Estimates from a network trained on simulations for materials that may not exist:

Within ML-r²SCAN+rVV10, triclinic C₆H₉IS₃ (space group P-1) is found to have a G-modulus of 5.0 GPa.
Within ML-r²SCAN+U, HoCuSc5O10 (space group I41/acd) is found to have a ΔE_f of -3.52 eV atom⁻¹.
amorphous 74.6SiO₂·13Ta₂O₅·12.4ZnO was studied in ML-r²SCAN+rVV10 (remark: a learned potential made the glass), where its Young's modulus equals 66 GPa.
Ir(111)/ML ZrSe₂ was studied in ML-r²SCAN+rVV10 with HSE06 band edges (remark: this method failed a lab check), where its Schottky barrier height for electrons equals 0.47 eV.